CoSi2(111) contact to 1L BiOI by ML-r²SCAN+rVV10 -> energy per unit area to separate the interface into unrelaxed slabs 0.28 J/m^2